Compound  Space group  System  Functional  IP [eV]
potassium bismuthate (KBiO₃)  No. 148  (21̄1̄3) surface plane, from the bulk band edges  ML-HSE06  7.34
CrGeMoO6  P42nm  (110) surface, from the bulk band edges  ML-r2SCAN+U  7.04